Estimates, from a fitted model

Columns: ML-estimated formation enthalpy [eV/atom]; ML-estimated bulk modulus [GPa]; ML-estimated Young's modulus [GPa]; ML-estimated volume per atom [Å³]; ML-estimated Debye temperature [K]
ScRhO3 | -2.4 210 230 10.43 530
Co2PHO5 | -1.8 80 90 10.99 430
LiCs6H3Mo2O11 | -1.9 24 26 19.56 190
Hf-Ti compound Hf0.43Ti0.57 | -0.03 100 120 19.64 280
Au0.94Ga0.06I | -0.09 20 19 32.1 96
monoclinic Nb2Se2O9 (P21/c) | -1.9 43 79 14.19 340
aluminum boride Al3B | -0.07 100 130 13.60 550
RbYS2O6 | -2.3 34 44 16.23 290
Ba3Br2O2 | -2.9 40 47 27.4 190
lead gold sulfide Pb4Au2S9 | -0.26 34 37 24.0 160
Be3Mn | -0.15 130 270 8.88 860
lead ruthenium fluoride PbRuF6 | -2.1 34 45 14.09 230
Cs6RbCuTe3Cl21 | -1.5 13 16 31.8 130
C0.95Ca0.05N0.98 | 0.26 79 130 10.48 700
neodymium cobalt germanide Nd2CoGe2 | -0.79 80 120 21.4 290
monoclinic AsCl5 (C2/m) | -0.59 7.8 12 28.8 150
Sr-In compound SrIn4 | -0.35 40 37 28.3 160
Cd(GdO2)2 | -3.1 130 120 15.29 330
K2SrGeS4 | -1.5 27 35 26.2 240
P6mm SrEu6H2Si3B6O26 | -3.1 140 170 10.65 510
TePdO4 | -0.9 80 110 12.65 340
Rb-Fe compound Rb3Fe | 0.22 5.0 4.5 61.0 78
Pm-3n NaCu3O4 | -1.0 100 110 10.52 400
NdPb3Br9 | -1.3 24 24 31.0 130